Machine-learning estimates, not calculations

ML-estimated r²SCAN+rVV10 gives PdAs₂(111) (Pa3̄) on top of LaCu₂(0001) (P6/mmm) a work of separation W_sep of 3.12 J m-2. ML-estimated r²SCAN+rVV10 predicts that P63/mmc Re(10-10) on I41/a BaMoO4(101) (remark: this method failed a lab check: work of separation) has a work of separation W_sep of 0.8 J m-2. ML-estimated r²SCAN+rVV10 gives Pm-3m Ca3BiN(110) on Pmmm KAuO2(011) a work of separation W_sep of 0.94 J m-2. ML-estimated r²SCAN+rVV10 predicts that MgSe₂(110) (Pa3̄) on top of Mg₂Si(110) (Fm3̄m) has a work of separation W_sep of 1.5 J m-2. ML-estimated r²SCAN+rVV10 predicts that Ti₃AlC(100) (Pm3̄m) on top of Ta₂GaC(0001) (P6₃/mmc) has a work of separation W_sep of 4.5 J m-2. ML-estimated r²SCAN+rVV10 gives Os(0001) (P6₃/mmc) on top of LiPd(0001) (P6̄m2) a work of separation W_sep of 4.06 J m-2. ML-estimated r²SCAN+rVV10 predicts that Nd(0001) (P6₃/mmc) on top of GaN(101̄0) (P6₃mc) (remark: this method failed a lab check: work of separation) has a work of separation W_sep of 2.6 J m-2. ML-estimated r²SCAN+rVV10 gives Sn(100)/CaZrO₃(001) (orthorhombic perovskite structure) (remark: this method failed a lab check: a work of adhesion's change between two substrates) a work of separation W_sep of 0.72 J m-2.